Output of a DFT surrogate for real and hypothetical materials (not simulated directly)

| compound | space group | system | functional | remark | result |
|---|---|---|---|---|---|
| (0001)-oriented PtVTe₄ surface | P3, #143 | - | ML-LDA | - | work function 4.98 eV |
| Y₃SbSe₃ | I4₁32, #214 | V_Se migration, ion charge: 2, path: the easiest | ML-HSE06 on a learned potential's paths | - | migration energy 1.87 eV |
| YRh₅/O-terminated diamond(110) interface | - | - | ML-r2SCAN with HSE06 band edges | this method failed a lab check | E_c − E_F at the interface 3.53 eV |
| cubic SiC₂N₄(110)/cubic HfO₂(111), fit 2 | - | - | ML-r2SCAN+rVV10 with HSE06 band edges | - | valence band offset of the film with respect to the substrate 0.56 eV |
| bilayer of FeOCl | - | - | ML-r2SCAN+rVV10 | this method failed a lab check | reversible work of separation per unit interface area 0.222 J/m2 |
| Y₃Al₁₀GaCu₃₅Si₁₄ | P4mm, #99 | - | ML-r2SCAN | - | B_0 138 GPa |
| TlLaSiSe4 | P21 | Se vacancy, in the growth that favours it most | ML-r2SCAN+rVV10 with HSE06 band edges | further charges may be stable | formation energy ΔE_f with the Fermi level at the center of the bandgap 1.52 eV |
| Sr2Rh3ZnSb4 | P-4m2 | (100) surface | an ML model of the study of adsorption in HSE06+D4 (starting from r2SCAN+rVV10's structures) | - | E_ads of CO (HSE06+D4) -1.82 eV |
| RuNbO4 | Pccn | - | ML-r2SCAN | - | intraband plasma frequency 0.89 eV |
| YZr₂TaO₈ | P2/c, #13 | - | ML-r2SCAN | - | formation energy from the elements -3.62 eV/atom |
| Ge₂₀Se₁₇Te₆₃ glass | - | - | ML-r2SCAN+rVV10 | a learned potential made the glass | density 5.20 g/cm3 |
| Rh₄Be₃Al | P4/mbm, #127 | - | ML-r2SCAN | - | formation energy from the elements -0.81 eV/atom |
| Si2Ge3 | R-3m | neutral Si vacancy, Si-rich | ML-r2SCAN+rVV10 | - | defect formation enthalpy ΔH_f 2.44 eV |
| Na7V12S16 | P1 | (001) surface | ML-r2SCAN | - | E_ads(O) from r2SCAN -0.06 eV |
| MoCrAlB₂ | Cmcm, #63 | - | ML-r2SCAN | - | estimated bandgap energy 0.00 eV |
| AgGe₃O₂N₄H₃ | P-1, #2 | - | ML-HSE06 | - | clamped-ion dielectric permittivity ε(∞) 3.58 |